* (310)-oriented ScVO4 surface (No. 63), from the bulk band edges: ML-r²SCAN+U electron affinity 4.82 eV